ML-HSE06 gives LaHf6P8Pd13 (space group Cmcm) an estimated band gap of 0.00 eV.